The (103) face of Ba2 Hf1 S4 [I4/mmm] was studied in ML-r²SCAN+rVV10, where its ionization potential equals 5.52 eV.
Within ML-r²SCAN+rVV10, amorphous Si52In48 oxide (remark: a learned potential made the glass) is found to have a density of 4.43 g cm⁻³.
Within ML-DFT-r2SCAN, amorphous Ca<sub>63</sub>Mg<sub>24</sub>Y<sub>13</sub> alloy (remark: a learned potential made the glass) is found to have a density of 2.09 g cm⁻³.
Within ML-r²SCAN+rVV10, the (110) face of Ga3 La1 Ru1 [I4mm] is found to have a workfunction of 3.92 eV.
The (100) face of Cu3 Pa1 Se4 [P-43m] was studied in ML-DFT-r2SCAN, where its surface energy per unit area equals 0.32 J/m^2.
Au2 Fr1 K1 Se2 [P-1] was studied in ML-r²SCAN+rVV10, where its hole mass equals 1.08 m_e.
Within ML-r²SCAN with HSE06's shift, amorphous Sn73Co14In9Zn4 oxide (remark: a learned potential made the glass; this method failed a lab check) is found to have an estimated optical band gap E<sub>g</sub> from the Tauc plot of 2.30 eV.
A dilute Mn dopant in fcc Al was studied in ML-DFT-r2SCAN, where its impurity solution energy relative to its pure element equals -0.61 eV.
Within ML-HSEsol, As2 Hg2 P1 Sb1 [P2<sub>1</sub>] is found to have an optical permittivity ε<sub>opt</sub> of 16.8.
A La dopant on a Tl site (La<sub>Tl</sub>) in O3 Tl1 V1 [Cm] was studied in ML-r²SCAN with HSE06 band edges (remark: further charges may be stable), where its trap level E<sub>t</sub> − E<sub>v</sub> (+1/0) equals 2.78 eV.
Within ML-r²SCAN+rVV10, the (101) surface of CrAmS3 [Pnma] is found to have a workfunction of 5.36 eV.
Within ML-DFT-HSE06, Mg2ZnAg3Bi2SbO10 [P3] is found to have an estimated band-gap energy of 2.63 eV.
Within ML-DFT-r2SCAN, the (121) face of O1 Zr3 [P4<sub>2</sub>/n] is found to have a workfunction of 3.47 eV.
F6 Ga1 In1 Ni1 [P312] was studied in ML-r²SCAN+U (remark: without LO-TO splitting), where its highest-frequency Γ mode without LO–TO splitting equals 500 cm⁻¹.
Within ML-DFT-r2SCAN, the (01-12) face of Li16 N8 Nb2 O1 [R-3] is found to have an ionization potential of 3.51 eV.
Within ML-DFT-HSE06, V15Fe5H18O30F12 [P-1] is found to have an optical permittivity ε<sub>opt</sub> of 3.91.
Within an ML model of a dielectric-dependent hybrid+SOC, the Sr<sub>0.5</sub>Pb<sub>0.5</sub>Ti<sub>0.75</sub>Ge<sub>0.25</sub>O<sub>3</sub>–KNb<sub>0.5</sub>Ta<sub>0.5</sub>O<sub>3</sub> heterointerface, (001) orientation, at the in-plane lattice constant of PbTiO<sub>3</sub> (remark: this method failed a lab check) is found to have a valence band offset (Sr<sub>0.5</sub>Pb<sub>0.5</sub>Ti<sub>0.75</sub>Ge<sub>0.25</sub>O<sub>3</sub> relative to KTa<sub>0.5</sub>Nb<sub>0.5</sub>O<sub>3</sub>) of 1.03 eV.
Within ML-r²SCAN+rVV10, a-SiO<sub>2</sub>-HfO<sub>2</sub>-B<sub>2</sub>O<sub>3</sub> (molar ratio 83.2:11.6:5.3) (remark: a learned potential made the glass) is found to have a formation energy of -2.99 eV/atom.
Within ML-DFT-r2SCAN, amorphous Zr56Ti24Mo20 oxynitride with 31% N (remark: a learned potential made the glass) is found to have a DC dielectric constant of 27.7.
Within ML-r²SCAN+rVV10, Au(111) on Ca-ended CaSnO3(010) (orthorhombic perovskite structure) (remark: this method failed a lab check) is found to have a W<sub>sep</sub> of 0.81 J/m^2.
a-Ta<sub>2</sub>O<sub>5</sub>–La<sub>2</sub>O<sub>3</sub>–SiO<sub>2</sub> (36 mol% Ta<sub>2</sub>O<sub>5</sub>, 24 mol% La<sub>2</sub>O<sub>3</sub>, 40 mol% SiO<sub>2</sub>) was studied in ML-DFT-r2SCAN (remark: a learned potential made the glass), where its formation energy equals -3.21 eV/atom.
Within ML-r²SCAN+rVV10, HfTi2Al3In3O15 [R3m] is found to have a hole mass of 3.12 m_e.
amorphous B66C28Zn6 oxide was studied in ML-r²SCAN with HSE06's shift (remark: a learned potential made the glass; this method failed a lab check), where its estimated optical band gap E<sub>g</sub> from the Tauc plot equals 6.72 eV.
Al1 As2 Bi1 Ho1 P5 [Cm] was studied in ML-r²SCAN+rVV10, where its average linear thermal expansion coefficient at room temperature equals 7.0 10⁻⁶/K.
Within ML-DFT-r2SCAN, crystalline MoScN2 on amorphous HfSiO4 (remark: a learned potential made the glass; this method failed a lab check) is found to have an effective work function of 3.90 eV.
A neutral O vacancy defect (Vac<sub>O</sub>) in In8 O19 Ra8 [Cm] (O-rich) was studied in ML-DFT-r2SCAN, where its formation energy E<sub>f</sub> equals 2.31 eV.
hexagonal WC (10-10) deposited on cubic RbCl (110) was studied in ML-r²SCAN+rVV10 with HSE06 band edges (remark: this method failed a lab check), where its E<sub>c</sub> − E<sub>F</sub> at the interface equals 3.98 eV.
Within ML-DFT-HSE06, O4 Pb2 Ti1 [Pnma] is found to have an optical permittivity ε<sub>opt</sub> of 4.59.
Ti4GeSb2 [R-3m] was studied in ML-DFT-r2SCAN, where its G equals 49 GPa.
Within ML-DFT-HSE06, a F dopant on an O site (F<sub>O</sub>) in O3 Sr1 [Aea2] (remark: further charges may be stable) is found to have a trap level E<sub>t</sub> − E<sub>v</sub> (0/−1) of 1.23 eV.
Within ML-DFT-r2SCAN, Ag1 Be4 K7 Mg4 P8 [Ibam] is found to have a r2SCAN electronic dielectric constant of 5.86.
Within ML-DFT-PBEsol, Au3 Ru1 Zn7 [P4mm] is found to have a ρ(300 K) of 16.1 micro-ohm cm.